Surrogate-model predictions

zinc-blende BAs [F-43m], interstitial vanadium diffusion, net charge +4 by surrogate hybrid DFT (HSE06) => migration barrier 2.55 eV
Al2O3 [R-3c], As_O with a neighbouring V_O with charge +3, corundum by ML-estimated r2SCAN => diffusion barrier 2.6 eV
bcc Nb, diffusing B interstitials by estimated r2SCAN => energy barrier for diffusion (excluding formation) 0.91 eV
cuprite Cu2O, Cr(i)(+2) by surrogate r2SCAN => migration barrier 0.7 eV
Y3Al5O12 [Ia-3d], Sn migration by the interstitial mechanism, garnet, charge +4 by estimated HSE06 => kinetic barrier to long-range diffusion 1.65 eV
hafnon, HfSiO4, mobile interstitial As carrying total charge 0 by ML-estimated r2SCAN => migration barrier 0.51 eV
TiN [Fm-3m], vacancy-mediated Ag_N (V_N partner), rock-salt by ML-r2SCAN => energy barrier for diffusion (excluding formation) 3.46 eV
SiGe [F$\bar{4}$3m, no. 216], interstitial vanadium diffusion, ordered zinc-blende, charge state 0 by estimated r²SCAN => migration barrier 1.48 eV
C [Fd-3m], Cr migration by the interstitial mechanism, diamond-cubic, charge 0 by ML-estimated HSE06 => diffusion barrier 2.57 eV
ZnSe [F-43m], Fe migration by the vacancy mechanism, zinc-blende, on Zn's site, paired with a vacancy of Zn, charge -1 by estimated HSE06 => energy barrier for diffusion (excluding formation) 1.42 eV
cubic InP [F-43m], vanadium hopping between interstitial positions, zinc-blende, q=+2 by ML-estimated r2SCAN => migration barrier 1.34 eV
ZrO2 [P21/c], +4 state of diffusing Ta interstitials, monoclinic by estimated HSE06 => migration enthalpy 2.3 eV